# Properties predicted by machine learning

Compound  Space group  Functional  Result
K₂RuOF₄  Pbam  ML-r2SCAN shifted to the HSE06 gap  direct absorption at 589 nm 0.0 per μm
RhGaO₂  R3̄m  ML-DFT-r2SCAN  absorption of a small sphere in water (400 to 700 nm) 29.0 μm²/μm³